Estimated by a model fitted to DFT

According to ML-r2SCAN+rVV10, cubic CoAl (110) on top of tetragonal SnO2 (100) (remark: this method failed a lab check: work of separation) has an ideal work of separation of 2.55 J/m^2.
According to ML-r2SCAN+rVV10, hexagonal Nb2GaC (0001) on top of cubic ThN (111) has an ideal work of separation of 3.59 J/m^2.
According to ML-r2SCAN+rVV10, cubic PdAs2 (110) on top of cubic ZnTe (110) (remark: this method failed a lab check: work of separation) has an ideal work of separation of 0.97 J/m^2.
At the ML-r2SCAN+rVV10 level, Fm-3m Cu(100) on Cmc21 Zn2PN3(100) (remark: this method failed a lab check: work of separation) shows an ideal work of separation of 1.63 J/m^2.
At the ML-r2SCAN+rVV10 level, tetragonal Hf3Ge2 (100) on top of cubic Mo (110) shows an ideal work of separation of 3.99 J/m^2.
According to ML-r2SCAN+rVV10, cubic YAg (110) on top of trigonal CaMg2As2 (0001) (remark: this method failed a lab check: work of separation) has an ideal work of separation of 1.34 J/m^2.
According to ML-r2SCAN+rVV10, TaN (11-20) (P-62m) on top of cubic V (110) has an ideal work of separation of 5.23 J/m^2.
According to ML-r2SCAN+rVV10, cubic FeNi3 (111) on top of hexagonal Ta4AlC3 (0001) has an ideal work of separation of 5.1 J/m^2.